Every entry in this file is a machine-learned estimate of what the listed functional would return, not a calculated or measured result. Some random noise has been added.

The ML-estimated HSE06 overall binding energy for the Ga2CV cluster in Si (remark: all defects neutral) is about 3.1 eV.
For NiAl(110) on TiO2-ended cubic perovskite-type SrTiO3(001) with 6.6 atoms of Cl per square nanometre where the two meet (remark: this method failed a lab check: a work of adhesion's change between two substrates), we find the ML-estimated r2SCAN+rVV10 work of adhesion (energy per area to part the interface into relaxed surfaces, leaving the impurity where the energy is lower) to be 1.1 J/m².
For a single Cu atom replacing N and one Au atom in place of a host N atom side by side in orthorhombic Si2N2O, the binding energy (drop in energy from two distant neutral defects to one neutral pair) expected from ML-estimated HSE06 is 1.0 eV.
With exchange and correlation described by ML-estimated r2SCAN, the segregation energy (negative when the best interface site is more stable than a site inside the semiconductor) for a single Bi atom replacing Si located at the Si(001)/RhSi (FeSi type) boundary (remark: an idealized interface) is -0.8 eV.
We consider Ag(111) bonded to X1 oxyorthosilicate-type La2SiO5(-101) with Ti at 0.65 monolayer coverage in between (remark: not checked against measurements), for which the ML-estimated r2SCAN interfacial work of separation is 1.4 J/m².
ML-estimated r2SCAN puts the interface segregation energy (referenced to the dopant inside the semiconductor, negative if the best interface site attracts it) for an interface between In (body-centred tetragonal) and Si(111) containing Nb at an interstitial site (remark: an idealized interface) at about -0.86 eV.
[ML-estimated HSE06] The binding energy (cost of moving the two defects far apart, all species neutral) for SiGe, ordered as zinc blende (the real alloy is random) containing substitutional Ca on the Si site and the Se-on-Ge substitution as nearest neighbours is 3.0 eV.
The ML-estimated r2SCAN prediction for the energy of segregation (dopant at the optimal interface site minus dopant in the semiconductor) of an extra Ag atom between lattice sites at the plane of contact between PdSi (MnP type) and Si(110) (remark: an idealized interface) is -1.8 eV.
Based on ML-estimated HSE06, the incremental binding energy (separate cluster and interstitial minus the combined complex, all neutral) for the Fe interstitial trapped by a dopant-vacancy complex of composition B3V in Ge is estimated at 3.9 eV.
This section concerns an extra W atom between lattice sites in the interfacial region of Pt2Ge/Ge(001) (remark: an idealized interface), whose segregation energy (negative when the best interface site is more stable than a site inside the semiconductor) in ML-estimated r2SCAN is -2.9 eV.
If you need the pairwise binding energy for the nearest-neighbour pair of Bi at a site normally held by P and interstitial Pt in zinc-blende InP (remark: all defects neutral), ML-estimated HSE06 gives 0.7 eV.
For the solute segregation energy (energy with the dopant at its preferred interface site less that with it in the semiconductor) of one Cr atom in an interstitial position at the boundary between Ge(110) and a film of Ti (hcp) (remark: an idealized interface), ML-estimated r2SCAN yields about -3.2 eV.
The ML-estimated r2SCAN result for the segregation energy (dopant energy at the best interface site minus that inside the semiconductor) of the Mo (bcc)/SiGe(110) interface with Zn on the Si sublattice (remark: an idealized interface) is about -0.9 eV.
The ML-estimated r2SCAN+rVV10 relaxed separation work (lower of the values for leaving the impurity on the film or on the substrate) for a film of Cu(111) on MnP-type NiGe(111) with 8.6 atoms/nm² of Cl at the interface (remark: this method has passed no lab check, and failed one on pairs that react) is 0.52 J/m².
For reference, the ML-estimated r2SCAN interfacial dopant segregation energy for the Pd_i defect at the Si(111) face beneath a layer of Ga (α-gallium) (remark: an idealized interface) is -2.15 eV.
Result for interstitial C at the interface of BaGe on Si(001) (remark: an idealized interface), ML-estimated r2SCAN level, interfacial segregation energy (energy at the preferred interface site, taking the semiconductor interior as zero): -1.4 eV.
In this work, the work of separation (relaxed separated slabs minus the joined interface, per unit area, with the impurity on its preferred side) for the Sb(0001)/ruthenium diboride-type RuB2(110) junction incorporating F at an areal density of 13.7 nm^-2 (remark: this method has passed no lab check, and failed one on pairs that react) at the ML-estimated r2SCAN+rVV10 level is about 0.5 J/m².
